Surrogate-model predictions

- 4H-SiC, Ag_Si-H_i complex: ML-HSE06 binding energy (positive if they attract) (Ag_Si(-1) + H_i(-1) → Ag_Si–H_i(-2)) 2.08 eV
- α-Al2O3, Br_O-Sn_Al pair: ML-predicted HSE06 association energy for Br_O(+1) + Sn_Al(-1) → Br_O–Sn_Al(0) 1.05 eV
- 2H-MoS2 (space group P63/mmc), As_S-N_S complex: ML-HSE06 binding energy for E_F pinned at mid-gap -0.13 eV
- HfO2 (space group Pca21), diffusing N interstitials carrying total charge -3, polar orthorhombic: ML-predicted HSE06 hopping barrier for long-range diffusion 1.33 eV